Surrogate-model predictions for possibly hypothetical materials.

ML-r2SCAN with HSE06 band edges gives interstitial Zn in Be2C (Fm-3m) (in the growth that favours it most) (remark: further charges may be stable) an E_form (E_F at midgap) of 7.1 eV.
ML-r2SCAN+rVV10 with HSE06 band edges predicts that S on Se's site in Mg2P2Se6 (R-3) (in the growth that favours it most) (remark: further charges may be stable) has an E_form (E_F at midgap) of 0.0 eV.
ML-r2SCAN with HSE06 band edges predicts that Ti_Ta in 6H-Ba4Ta2O9 (P6_3/m) (at the allowed chemical potentials that minimize its formation energy) (remark: further charges may be stable) has an E_form (E_F at midgap) of 0.0 eV.
an ML model of the study of a defect (r2SCAN+rVV10, against HSE06's band edges) gives interstitial Mg in Hg2CdTe3 (Cc) (remark: further charges may be stable) a ΔE_f of the defect at midgap under optimal growth conditions for its formation of 0.6 eV.
an ML model of the study of a defect (r2SCAN, against HSE06's band edges) gives Cr_Ca in RaCaMgP2 (Cmc2_1) (remark: further charges may be stable) a ΔE_f of the defect at midgap under optimal growth conditions for its formation of 1.0 eV.
an ML model of the study of a defect (r2SCAN, against HSE06's band edges) gives Ni_Al in ordered Sc0.25Al0.75N (Amm2) (remark: further charges may be stable) a ΔE_f of the defect at midgap under optimal growth conditions for its formation of 2.7 eV.
ML-r2SCAN with HSE06 band edges predicts that Sn_Sb in Y2Ta3Sb3Os2O23 (P2_1/c) (at the allowed chemical potentials that minimize its formation energy) (remark: further charges may be stable) has an E_form (E_F at midgap) of 0.7 eV.
ML-r2SCAN with HSE06 band edges gives Br_O in ordered In1.5Al0.5O3 (R-3) (at the allowed chemical potentials that minimize its formation energy) (remark: further charges may be stable) an E_form (E_F at midgap) of 1.3 eV.